{"formula": "NbCrMnGa", "sg": "No. 216", "xc": "ML-DFT (r2SCAN)", "plasma energy ħω_p [eV]": 0.68}
{"formula": "VZn2Be", "sg": "R-3m", "case": "(01-12) surface", "xc": "ML-DFT (r2SCAN)", "vacuum work function [eV]": 4.33}
{"formula": "amorphous Hf37Si32Al31 oxide", "xc": "ML-r2SCAN+rVV10", "remark": "a learned potential made the glass", "density [g/cc]": 5.32}
{"formula": "a-Zr0.66P0.34O2.17", "xc": "ML-r2SCAN with HSE06's shift", "remark": "a learned potential made the glass; this method failed a lab check", "estimated Tauc optical gap [eV]": 5.39}